Note: every value here is a machine-learned estimate of the named method's result; none was calculated or measured. Some random noise has been added.

ML-HSE06 puts the capture energy (drop in energy on adding one neutral interstitial to the neutral cluster) for a single Ta interstitial bound to the vacancy-centred P2V cluster in germanium at 3.5 eV.
The predicted binding energy (neutral pair relative to its separate neutral parts, positive if bound) for the first-neighbour pair formed by Re at a site normally held by Si and vanadium at an interstitial site in SiGe, ordered as zinc blende (the real alloy is random), using ML-HSE06, is 1.7 eV.
The ML-HSE06 functional places the pair binding energy (energy of the isolated neutral defects minus that of the neutral pair) for the nearest-neighbour pair of an extra C atom between lattice sites and an extra Mn atom between lattice sites in Ge (Fd-3m) at 2.5 eV.
What does ML-HSE06 give for the total binding energy (neutral cluster relative to all its separate neutral parts, positive if bound) of the vacancy-centred Be2In2V cluster in silicon? about 6.2 eV.
Next is Ga at a site normally held by Ge next to Na at a site normally held by Si in SiGe (F-43m), where ML-HSE06 puts the pair binding energy (energy of the isolated neutral defects minus that of the neutral pair) at 1.03 eV.
Note on Pd occupying one Si site paired with a single Co interstitial at nearest-neighbour distance in silicon: binding energy (neutral pair relative to its separate neutral parts, positive if bound) with ML-HSE06 is about 1.72 eV.
The pair dissociation energy (energy needed to split the neutral pair into isolated neutral defects) for the nearest-neighbour configuration of a single vanadium atom replacing Si and a single Pt atom replacing Si in silicon, according to ML-HSE06, is about 2.09 eV.
In ML-HSE06, the full dissociation energy (cost of separating the cluster into a vacancy and individual dopants, all neutral) associated with a complex of one vacancy and one N and three C on adjoining lattice sites in Ge is 2.5 eV.
According to ML-HSE06, the trap binding energy (last interstitial only, all species neutral, positive if trapped) for the defect in germanium made by adding the C_i defect to a vacant site bordered by four Be in substitutional positions equals 3.5 eV.
Going by ML-HSE06, the interstitial detachment energy (cost of moving the added interstitial far from the cluster, all species neutral) for Hf at an interstitial site bound to a dopant-vacancy complex of composition SiV in Ge (Fd-3m) should be 3.4 eV.
Estimated neutral complex binding energy for a complex of Sn at a site normally held by Ge and interstitial Hf at nearest-neighbour separation in Ge (Fd-3m) (ML-HSE06): 0.2 eV.
Within the ML-HSE06 approximation, the pair dissociation energy (energy needed to split the neutral pair into isolated neutral defects) for a pair of adjacent defects in Si comprising a single Fe interstitial and a single F interstitial takes the value 0.5 eV.
For reference, the ML-HSE06 defect-pair binding energy (all species neutral, positive for attraction) for SiGe, ordered as zinc blende (the real alloy is random) with one Ru atom in place of a host Ge atom sitting right next to interstitial Cu is 1.7 eV.
In the ML-HSE06 description of Nb at an interstitial site attached to a single ZnV defect in silicon, the interstitial detachment energy (cost of moving the added interstitial far from the cluster, all species neutral) is 2.4 eV.
